# Surrogate-model predictions for possibly hypothetical materials

technetium palladium germanide (TcPdGe) in P-62m, No. 189
functional: ML-DFT-r2SCAN
elastic anisotropy index Aᵁ: 0.4

Ru5Ir3 in Fmmm
functional: ML-DFT-r2SCAN
elastic anisotropy index Aᵁ: 0.17

Y5Hf3Ta12N11 in R-3m
functional: ML-DFT-r2SCAN
elastic anisotropy index Aᵁ: 0.13

Ca3Mn2Cu2P4 in P-3m1
functional: ML-DFT-r2SCAN
elastic anisotropy index Aᵁ: 0.16

barium calcium antimonide (Ba2CaSb2) in P-3m1, No. 164
functional: ML-r²SCAN+rVV10
elastic anisotropy index Aᵁ: 1.8

calcium zinc oxide (CaZnO2) in Pmn2_1, No. 31
functional: ML-DFT-r2SCAN
elastic anisotropy index Aᵁ: 2.0

intermetallic Ca3AuIn3Sn2 in P-62m, No. 189
functional: ML-DFT-r2SCAN
elastic anisotropy index Aᵁ: 0.14

titanium tin oxide (Ti3SnO) in Cmcm, No. 63
functional: ML-DFT-r2SCAN
elastic anisotropy index Aᵁ: 1.8

magnesium selenate in I4_1/a, No. 88
functional: ML-DFT-r2SCAN
elastic anisotropy index Aᵁ: 0.5

intermetallic SrPd5Ag2 in Immm, No. 71
functional: ML-DFT-r2SCAN
elastic anisotropy index Aᵁ: 0.8

intermetallic Mn6Co13 in R-3, No. 148
functional: ML-DFT-r2SCAN
elastic anisotropy index Aᵁ: 0.6

strontium selenite in Pnma, No. 62
functional: ML-DFT-r2SCAN
elastic anisotropy index Aᵁ: 0.5

scandium tin sulfide (Sc4SnS2) in Cmcm, No. 63
functional: ML-r²SCAN+rVV10
elastic anisotropy index Aᵁ: 0.9

HfZr7Sn8Ge8O48 in R32, No. 155
functional: ML-r²SCAN+U
elastic anisotropy index Aᵁ: 0.5

cobalt platinum zinc germanide (CoPtZnGe) in Cm, No. 8
functional: ML-DFT-r2SCAN
elastic anisotropy index Aᵁ: 1.9

Zr3CuBN8 in C2, No. 5
functional: ML-DFT-r2SCAN
elastic anisotropy index Aᵁ: 1.5